Machine-learning estimates, not calculations

{"formula": "diamond", "case": "V_C-F_i complex", "xc": "ML-HSE06", "fixed-charge binding energy for v_C(0) + F_i(-1) → v_C–F_i(-1) [eV]": 4.2}
{"formula": "α-Al2O3", "sg": "R-3c", "case": "Co interstitial with the Ni interstitial as its nearest neighbour", "xc": "estimated HSE06", "binding energy (attraction positive) for Co_i(+3) + Ni_i(+2) → Co_i–Ni_i(+5) [eV]": -1.87}
{"formula": "4H-SiC", "sg": "P63mc", "case": "Mg on Si's site next to interstitial vanadium (V, which isn't a vacancy)", "xc": "estimated HSE06 hybrid DFT", "E_bind (> 0 is attractive) for (Mg_Si-vanadium_i)^× formed from Mg_Si′′ + vanadium_i^•• [eV]": 2.84}
{"formula": "cubic In2O3", "case": "B at an In site next to Ge on the In site", "xc": "ML-HSE06", "binding energy in the neutral charge state [eV]": 0.17}
{"formula": "quartz-type GeO2", "case": "Br_O-Sb_Ge complex", "xc": "surrogate HSE06", "binding energy for Br_O(0) + Sb_Ge(0) → Br_O–Sb_Ge(0) [eV]": 0.89}
{"formula": "Si2N2O", "sg": "Cmc21", "case": "Y on the Si sublattice in the first coordination shell of substitutional Se on the N site", "xc": "ML-estimated HSE06", "complex binding energy, Se_N(-1) + Y_Si(-1) → Se_N–Y_Si(-2) [eV]": -0.21}
{"formula": "hafnon, HfSiO4", "case": "complex of one Lu atom in place of a host Si atom and a single Fe atom replacing Hf at nearest-neighbour separation", "xc": "ML-HSE06", "energy lowering upon pairing, Fe_Hf(0) + Lu_Si(-1) → Fe_Hf–Lu_Si(-1) [eV]": 0.8}
{"formula": "h-BN", "sg": "P63/mmc", "case": "P replacing a B atom paired with interstitial C", "xc": "ML-predicted HSE06", "defect-pair binding energy for P_B(0) + C_i(-1) → P_B–C_i(-1) [eV]": 3.6}
{"formula": "hexagonal La2O3", "sg": "P-3m1", "case": "Ti on La's site next to Zr on La's site", "xc": "ML-HSE06", "binding energy with the Fermi level at mid-gap [eV]": 0.28}
{"formula": "zinc-blende GaP", "case": "Ti on Ga's site next to a vacancy of Ga", "xc": "estimated HSE06", "defect-pair binding energy for Ti_Ga(+1) + v_Ga(0) → Ti_Ga–v_Ga(+1) [eV]": 0.23}
{"formula": "β-Ga2O3", "case": "nearest-neighbour configuration of the Al-on-Ga substitution and an extra F atom between lattice sites", "xc": "estimated HSE06", "neutral-state association energy [eV]": 0.12}
{"formula": "alpha-quartz SiO2", "sg": "P3221", "case": "oxygen at a silicon site next to a fluorine atom at an interstitial site", "xc": "ML-predicted HSE06", "binding energy for O_Si(+1) + F_i(0) → O_Si–F_i(+1) [eV]": 3.95}
{"formula": "w-AlN", "case": "nearest-neighbor pair of a N interstitial and C substituting for Al", "xc": "surrogate HSE06", "energy released by the reaction C_Al(-1) + N_i(-1) → C_Al–N_i(-2) [eV]": 3.51}
{"formula": "β-Si3N4", "case": "nearest-neighbour configuration of the C_Si substitutional defect and Sc on the Si sublattice", "xc": "surrogate HSE06", "complex binding energy, C_Si(-2) + Sc_Si(-1) → C_Si–Sc_Si(-3) [eV]": -0.19}
{"formula": "monoclinic HfO2", "case": "complex of a single K interstitial and one C atom in place of a host Hf atom at nearest-neighbour separation", "xc": "ML-estimated HSE06", "reaction energy gain for C_Hf(-2) + K_i(+1) → C_Hf–K_i(-1) [eV]": 1.73}
{"formula": "rock-salt MgO", "case": "Cu at a site normally held by Mg directly beside the Te-on-O substitution", "xc": "ML-HSE06", "binding energy with the Fermi level at mid-gap [eV]": 1.16}
{"formula": "zinc-blende GaAs", "case": "Se_As-O_i complex", "xc": "ML-predicted HSE06", "binding energy (positive if they attract) (between neutral defects) [eV]": 0.11}
{"formula": "tetragonal SrTiO3", "sg": "I4/mcm", "case": "substitutional Ba on the Ti sublattice beside substitutional Al on the Ti sublattice", "xc": "ML-HSE06", "binding energy (positive if they attract) (between neutral defects) [eV]": 0.71}
{"formula": "silicon", "case": "nearest-neighbour pair of Al at a site normally held by Si and one Sc atom in place of a host Si atom", "xc": "ML-predicted HSE06", "pair binding energy at total charge +1 [eV]": 1.3}
{"formula": "bixbyite Y2O3", "case": "Zn at an Y site next to an extra, interstitial Cl atom", "xc": "ML-estimated HSE06", "pair binding energy for a Fermi level at mid-gap [eV]": 0.63}
{"formula": "sphalerite ZnSe", "case": "titanium at a zinc site beside chlorine at a selenium site", "xc": "estimated HSE06", "binding energy of the pair in charge state +3 [eV]": -0.93}
{"formula": "HfZrO4", "sg": "Pc", "case": "Be_i interstitial beside a missing zirconium atom, an ordered alloy", "xc": "estimated HSE06", "complex binding energy for total charge -2 [eV]": 3.79}
{"formula": "GaSb-I", "case": "Be on Ga's site next to interstitial Ni", "xc": "ML-HSE06", "neutral binding energy [eV]": 0.25}
{"formula": "sphalerite (ZnS)", "case": "single N atom replacing S and substitutional Al on the Zn site on neighbouring sites", "xc": "surrogate HSE06", "binding energy (positive if they attract) (Al_Zn(+1) + N_S(-1) → Al_Zn–N_S(0)) [eV]": 1.01}